# Learned estimates of DFT results for known or invented materials (not calculations)

Cr2As2O7 (space group #12)
functional: ML-r²SCAN+U
volume dependence of the magnetic moment, ∂ln m/∂ln V: 0.09

Ca2Y2Co (space group #12)
functional: ML-r2SCAN
volume dependence of the magnetic moment, ∂ln m/∂ln V: 1.21

Ta8Ti15V4 (space group Pnma)
functional: ML-r2SCAN
volume dependence of the magnetic moment, ∂ln m/∂ln V: 4.49

Sr6Ru3O12Cl2 (space group P-3m1)
functional: ML-r2SCAN
volume dependence of the magnetic moment, ∂ln m/∂ln V: 0.14